Surrogate-model predictions

ML-predicted DFT-r2SCAN predicts that interstitial Ca (Caᵢ) diffusion in zircon-type ZrSiO₄ (2+ charge state) has a migration barrier of 0.32 eV.
ML-predicted DFT-r2SCAN gives interstitial Pd (Pdᵢ) diffusion in diamond-cubic silicon (2+ charge state) a migration barrier of 0.63 eV.
surrogate DFT-r2SCAN predicts that interstitial In (Inᵢ) diffusion in rutile tin dioxide (1+ charge state) has a migration barrier of 0.58 eV.
estimated DFT-r2SCAN predicts that interstitial Ge (Geᵢ) diffusion in garnet YAG (neutral charge state) has a migration barrier of 0.58 eV.